Crystal  Functional  Remark  Result
AlSb0.9375As0.0625/CdSe interface (substrate: GaAs(001))  ML-HSE06 with spin–orbit coupling  this method failed a lab check  conduction band offset Ec(CdSe) − Ec(AlAs0.0625Sb0.9375) -0.70 eV
In0.3125Al0.6875As0.0625P0.9375/AlP0.6875As0.3125 interface (substrate: GaAs0.8125P0.1875(001))  ML-HSE06 with spin–orbit coupling  this method failed a lab check  conduction band offset Ec(AlAs0.3125P0.6875) − Ec(In0.3125Al0.6875As0.0625P0.9375) -0.19 eV
In0.5Al0.0625Ga0.4375As/Al0.375Ga0.625As0.3125Sb0.6875 interface (substrate: InP(001))  ML-HSE06 with spin–orbit coupling  this method failed a lab check  conduction band offset Ec(Al0.375Ga0.625As0.3125Sb0.6875) − Ec(In0.5Al0.0625Ga0.4375As) 0.87 eV
Ga0.1875In0.8125As/In0.375Al0.625As0.8125P0.1875 interface (substrate: GaP0.8125Sb0.1875(110))  ML-HSE06 with spin–orbit coupling  this method failed a lab check  conduction band offset Ec(In0.375Al0.625As0.8125P0.1875) − Ec(In0.8125Ga0.1875As) 0.51 eV
Ga0.6875In0.3125As/Ga0.3125In0.6875P interface (substrate: Zn0.9375Cd0.0625S(001))  ML-HSE06 with spin–orbit coupling  this method failed a lab check  conduction band offset Ec(In0.6875Ga0.3125P) − Ec(In0.3125Ga0.6875As) 0.14 eV
In0.125Ga0.875As/Al0.125Ga0.875As0.5P0.5 on AlAs0.75Sb0.25(001)  ML-HSE06 with spin–orbit coupling  this method failed a lab check  conduction band offset Ec(Al0.125Ga0.875As0.5P0.5) − Ec(In0.125Ga0.875As) 0.42 eV
Ga0.875Al0.125N/ZnO interface (substrate: In0.3125Al0.6875N(0001))  ML-HSE06 with spin–orbit coupling  this method failed a lab check  conduction band offset Ec(ZnO) − Ec(Al0.125Ga0.875N) -0.45 eV
InAs/Ga0.3125Al0.6875Sb interface (substrate: AlSb(001))  ML-HSE06 with spin–orbit coupling  this method failed a lab check  conduction band offset Ec(Al0.6875Ga0.3125Sb) − Ec(InAs) 1.43 eV